Ru/diamond(111) stack by ML-r2SCAN → interface energy 3.90 J/m²
GaAs/GaP1−xSbx (x = 0.5) heterostructure on GaAs(001) by ML-HSE06+SOC (remark: this method failed a lab check) → hole barrier from the first layer into the second -0.41 eV
Sc51W27Ir12Mo10 glass by ML-r2SCAN (remark: a learned potential made the glass) → density 9.10 g/cm³
Zr3Ir/Si(001) stack, with segregated Sb by ML-r2SCAN → interface energy -0.15 J/m²
monoclinic La2Co7SiSn11 (No. 3) by ML-r2SCAN → bulk modulus 101 GPa
Cmc21 Si2N2O(110) on Im-3m V(111) by ML-r2SCAN+rVV10 (remark: this method failed a lab check) → work of separation 3.16 J/m²
BaxSr1−xHfO3 (x = 0.5)/PbZrxHf1−xO3 (x = 0.75) heterostructure on LaInO3(001) by an ML model of a dielectric-dependent hybrid+SOC (remark: this method failed a lab check) → hole barrier from the first layer into the second -1.17 eV
monoclinic La3Y2Zn5Sb5O5 (No. 11) by ML-DD-r2SCANH → predicted band gap 0.74 eV
orthorhombic LiLaAl (No. 74) by ML-r2SCAN+rVV10 → bulk modulus 41.5 GPa
HfTiO4 (I41/amd) by ML-HSE06 → static permittivity 18.8
orthorhombic Sr3Ag3Ga8 (No. 71), (012) slab by ML-r2SCAN → work function 3.44 eV
trigonal GaPO4 (No. 152), F incorporated on the O sublattice, defect formation energy minimized over growth conditions by ML-r2SCAN with HSE06 band edges (remark: further charges may be stable) → formation energy with Fermi level in mid gap 0.70 eV